Surrogate-model predictions

compound, functional, remark, result
K(110) deposited on Ta-ended TaB2(0001), ML-r2SCAN+rVV10, "this method has passed no lab check, and failed one on pairs that react", work of separation (WoS) 0.87 J/m²
Na(110) deposited on C-ended Ti3AlC(001), ML-r2SCAN+rVV10, "this method has passed no lab check, and failed one on pairs that react", work of separation (WoS) 0.94 J/m²
P4/nmm Ta2Se(001) on Pa-3 MgTe2(100), ML-r2SCAN+rVV10, this method failed a lab check: work of separation, work of interfacial separation 0.3 J/m²
TaTe4(110) with a Rh(100) overlayer, ML-r2SCAN+rVV10, -, work of interfacial separation 2.28 J/m²
Sr2In2O5(100) with an ErSb(100) overlayer, ML-r2SCAN+rVV10, this method failed a lab check: work of separation, work of interfacial separation 2.42 J/m²
Ba2NF(0001) with a hexagonal CdS(10-10) overlayer, ML-r2SCAN+rVV10, -, work of interfacial separation 0.94 J/m²
Pm-3m PrCd(110) on P63/mmc Tm(0001), ML-r2SCAN+rVV10, -, work of interfacial separation 2.12 J/m²
Fm-3m CoSi2(110) on Fd-3m YPt2(110), ML-r2SCAN+rVV10, -, work of interfacial separation 3.4 J/m²
I4/mmm Ba2ZrO4(001) on Pm-3m Ca3PN(100), ML-r2SCAN+rVV10, -, work of interfacial separation 0.91 J/m²
ScAl3(110) with a Pt2Si(101) overlayer, ML-r2SCAN+rVV10, -, work of interfacial separation 3.37 J/m²
Ti2O(10-10) with a PtAl(100) overlayer, ML-r2SCAN+rVV10, -, work of interfacial separation 3.91 J/m²
R3m BaTiO3(11-20) on P4/nmm AgLaOS(001), ML-r2SCAN+rVV10, -, work of interfacial separation 0.74 J/m²
rhombohedral InSe(0001) with a TaNi3(010) overlayer, ML-r2SCAN+rVV10, this method failed a lab check: work of separation, work of interfacial separation 1.59 J/m²
InP(100) with a PbBrF(001) overlayer, ML-r2SCAN+rVV10, -, work of interfacial separation 0.48 J/m²
InSb(110) with a HfN(100) overlayer, ML-r2SCAN+rVV10, this method failed a lab check: work of separation, work of interfacial separation 1.23 J/m²
Cu2O(111) with a SrSe(100) overlayer, ML-r2SCAN+rVV10, -, work of interfacial separation 1.08 J/m²
Ba2TiO4(010) with a FeB(001) overlayer, ML-r2SCAN+rVV10, this method failed a lab check: work of separation, work of interfacial separation 0.73 J/m²
ZnF2(100) with a TmTl(110) overlayer, ML-r2SCAN+rVV10, this method failed a lab check: work of separation, work of interfacial separation 2.05 J/m²
Rh(100) with a Cr3C2(001) overlayer, ML-r2SCAN+rVV10, -, work of interfacial separation 6.04 J/m²
Ti2AlN(0001) with an YRh2(111) overlayer, ML-r2SCAN+rVV10, -, work of interfacial separation 3.81 J/m²
Sr(111) deposited on diamond-structured C(110), ML-r2SCAN+rVV10, this method failed its lab check, work of separation (WoS) 2.59 J/m²
TiSi(110) with a PtSi(101) overlayer, ML-r2SCAN+rVV10, -, work of interfacial separation 2.7 J/m²
R-3m PtCoO2(0001) on P4/mbm YB4(001), ML-r2SCAN+rVV10, -, work of interfacial separation 4.85 J/m²
Dy2O2Te(103) with a Bi2Te3(0001) overlayer, ML-r2SCAN+rVV10, -, work of interfacial separation 0.33 J/m²